Surrogate-model predictions (not calculations)

| Compound | Space group | Functional | Hydrostatic bulk modulus [GPa] |
|---|---|---|---|
| Ca4Au3Sc intermetallic | P4/mmm | ML-r²SCAN | 46 |
| gold yttrium oxide AuYO2 | R-3m | ML-r²SCAN | 120 |
| potassium lead fluoride K4PbF6 | R-3c | ML-r²SCAN | 29 |
| CeZrMn2Cd2 intermetallic | Amm2 | ML-r²SCAN | 63 |
| CaLa2RhO6 | P21/c | ML-r²SCAN | 146 |
| Lu3Ga9Fe2 intermetallic | Immm | ML-r²SCAN | 91 |
| MnPd2Au | P4/mmm | ML-r²SCAN | 156 |
| C13H9AgN4S3 | Cc | ML-r2SCAN+rVV10 | 11 |
| aluminum vanadium iron telluride AlVFeTe3 | P21/m | ML-r2SCAN+rVV10 | 25 |
| palladium indium selenide Pd2InSe3 | P-3m1 | ML-r²SCAN | 53 |
| copper strontium palladium fluoride CuSrPdF6 | P6122 | ML-r2SCAN+U | 66 |
| RhAg4Au3 intermetallic | C2/m | ML-r²SCAN | 134 |
| CaMg2O3(O2) | Pmmn | ML-r2SCAN+U | 96 |
| barium calcium zirconium oxide Ba3CaZr4O12 | I4mm | ML-r²SCAN | 154 |
| Mo2Co3Pt4 intermetallic | C2/m | ML-r²SCAN | 247 |
| lanthanum silver gallium silicide LaAg2GaSi | Imm2 | ML-r²SCAN | 89 |
| C6H6N4O3Cd | P-1 | ML-r2SCAN+rVV10 | 17 |
| DyIn13Co4B2Rh3 | P1 | ML-r²SCAN | 98 |
| Sc4Al6ZnCoNi5Pt18 | I4/mmm | ML-r²SCAN | 203 |
| Ca11Zn6Fe8Si4C6 | C2/m | ML-r²SCAN | 66 |
| Sc7Fe3As14Pt16 | Cmcm | ML-r²SCAN | 147 |
| gallium nickel fluoride GaNiF5 | C2/c | ML-r2SCAN+U | 106 |
| Ni3Fe3Sn2 intermetallic | Pmmm | ML-r²SCAN | 154 |
| La4CSnSe2 | P2/m | ML-r²SCAN | 64 |
| Na2AlGe3O8(OH) | P-1 | ML-r²SCAN | 68 |
| ordered Hf0.5Ti0.5Mn2 | F-43m | ML-r²SCAN | 81 |
| yttrium palladium arsenide Y2Pd12As7 | P-6 | ML-r²SCAN | 140 |
| Y2Al7Ni3Sn3Ir4 | R3m | ML-r²SCAN | 138 |
| NaLaCoWS6 | P21 | ML-r2SCAN+U | 36 |
| Tm2Pd12Sn7 | P4/mmm | ML-r²SCAN | 129 |
| niobium aluminum tin nitride Nb2AlSnN4 | R-3m | ML-r2SCAN+rVV10 | 191 |
| Hf2Mg10ScTiGa2 | R-3m | ML-r²SCAN | 62 |